Predictions of a model fitted to DFT for known or invented materials (not simulated directly):

We ran ML-r2SCAN meta-GGA on NiAs2 on top of AlAs(110) and found that its interface energy is 1.13 J/m2. When a (0 1 0) slab of NaCa3O (space group Amm2, #38) is calculated with ML-r2SCAN meta-GGA, the work function is 2.74 eV. We ran ML-r²SCAN+rVV10 on KAgZrSe3 (space group Cmcm, #63) and found that its static k value is 54.1. We ran ML-r2SCAN meta-GGA on the (100) surface of K4UO5 (space group I4/m) (from the bulk band edges) and found that its ionisation energy is 3.43 eV.